FrTl<sub>2</sub>In<sub>3</sub>F<sub>12</sub> (R-3m) by ML-r2SCAN with spin–orbit coupling => conduction-band spin-splitting constant α 0.0000 eV Å
C<sub>9</sub>H<sub>11</sub>Cl<sub>3</sub>N<sub>2</sub>O<sub>3</sub> (P-1) by ML-r2SCAN with spin–orbit coupling => conduction-band spin-splitting constant α 0.0000 eV Å
La2Mo3O12 (C2/c) by ML-r2SCAN with spin–orbit coupling => conduction-band spin-splitting constant α 0.0000 eV Å
B<sub>4</sub>H<sub>4</sub>CuIN<sub>2</sub>S (P-1) by ML-r2SCAN with spin–orbit coupling => conduction-band spin-splitting constant α 0.0000 eV Å
Ba2Sr4V2P3NO9 (Pm) by ML-r2SCAN with spin–orbit coupling => conduction-band spin-splitting constant α 0.0659 eV Å
Ba<sub>10</sub>Ce<sub>2</sub>Mg<sub>2</sub>PtSe<sub>15</sub> (P2<sub>1</sub>/c) by ML-r2SCAN with spin–orbit coupling => conduction-band spin-splitting constant α 0.0000 eV Å
Pb(SH)I (C2/m) by ML-r2SCAN with spin–orbit coupling => conduction-band spin-splitting constant α 0.0000 eV Å
ZnH<sub>17</sub>C<sub>16</sub>IN<sub>2</sub> (C2/c) by ML-r2SCAN with spin–orbit coupling => conduction-band spin-splitting constant α 0.0000 eV Å
K<sub>3</sub>Rb<sub>4</sub>NbAgP<sub>4</sub>S<sub>3</sub> (P2<sub>1</sub>/c) by ML-r2SCAN with spin–orbit coupling => conduction-band spin-splitting constant α 0.0000 eV Å
Ca<sub>3</sub>AsP (P2<sub>1</sub>/c) by ML-r2SCAN with spin–orbit coupling => conduction-band spin-splitting constant α 0.0000 eV Å
Fr<sub>2</sub>ZnSnS<sub>2</sub>O<sub>2</sub> (Pmmn) by ML-r2SCAN with spin–orbit coupling => conduction-band spin-splitting constant α 0.0000 eV Å
Ag<sub>3</sub>SeI (R3) by ML-r2SCAN with spin–orbit coupling => conduction-band spin-splitting constant α 0.1313 eV Å
Rb2Cd3F8 (C2/m) by ML-r2SCAN with spin–orbit coupling => conduction-band spin-splitting constant α 0.0000 eV Å
K<sub>2</sub>NaZn<sub>2</sub>TiSi<sub>7</sub>O<sub>19</sub>(OH) (P-1) by ML-r2SCAN with spin–orbit coupling => conduction-band spin-splitting constant α 0.0000 eV Å
C<sub>2</sub>H<sub>2</sub>F<sub>3</sub>LiO<sub>4</sub>S (P2<sub>1</sub>/c) by ML-r2SCAN with spin–orbit coupling => conduction-band spin-splitting constant α 0.0000 eV Å
As<sub>2</sub>SO<sub>6</sub> (P2<sub>1</sub>2<sub>1</sub>2) by ML-r2SCAN with spin–orbit coupling => conduction-band spin-splitting constant α 0.1855 eV Å
CsNaBi<sub>2</sub> (P1) by ML-r2SCAN with spin–orbit coupling => conduction-band spin-splitting constant α 0.6939 eV Å
SrBiON (P2<sub>1</sub>/c) by ML-r2SCAN with spin–orbit coupling => conduction-band spin-splitting constant α 0.0000 eV Å
CsAg<sub>2</sub>PSe<sub>3</sub>S (Cm) by ML-r2SCAN with spin–orbit coupling => conduction-band spin-splitting constant α 0.0809 eV Å
NaLiGe2F6 (C2/c) by ML-r2SCAN with spin–orbit coupling => conduction-band spin-splitting constant α 0.0000 eV Å
CuBiTe<sub>2</sub>AsS<sub>3</sub> (C2) by ML-r2SCAN with spin–orbit coupling => conduction-band spin-splitting constant α 0.7430 eV Å
ZnMg<sub>5</sub>Se<sub>6</sub> (P-42<sub>1</sub>c) by ML-r2SCAN with spin–orbit coupling => conduction-band spin-splitting constant α 0.0558 eV Å
Na5IBr4 (C2/m) by ML-r2SCAN with spin–orbit coupling => conduction-band spin-splitting constant α 0.0000 eV Å
ScGa<sub>2</sub>AlO<sub>6</sub> (C2/c) by ML-r2SCAN with spin–orbit coupling => conduction-band spin-splitting constant α 0.0000 eV Å
Zn<sub>2</sub>Mg(BO<sub>3</sub>)<sub>2</sub> (R-3m) by ML-r2SCAN with spin–orbit coupling => conduction-band spin-splitting constant α 0.0000 eV Å
Ba<sub>2</sub>Sr<sub>3</sub>Lu<sub>5</sub>Ag<sub>5</sub>S<sub>15</sub> (I-4) by ML-r2SCAN with spin–orbit coupling => conduction-band spin-splitting constant α 0.0638 eV Å
OF2 (Imm2) by ML-r2SCAN with spin–orbit coupling => conduction-band spin-splitting constant α 0.0683 eV Å
C14H12NiN2O10 (P-1) by ML-r2SCAN with spin–orbit coupling => conduction-band spin-splitting constant α 0.0000 eV Å
Rb<sub>4</sub>KF<sub>5</sub> (I4/m) by ML-r2SCAN with spin–orbit coupling => conduction-band spin-splitting constant α 0.0000 eV Å
SrLaCuSe<sub>2</sub>S (P1) by ML-r2SCAN with spin–orbit coupling => conduction-band spin-splitting constant α 0.0607 eV Å
RbSb (P212121) by ML-r2SCAN with spin–orbit coupling => conduction-band spin-splitting constant α 0.1893 eV Å
C<sub>14</sub>H<sub>14</sub>ClN (P-1) by ML-r2SCAN with spin–orbit coupling => conduction-band spin-splitting constant α 0.0000 eV Å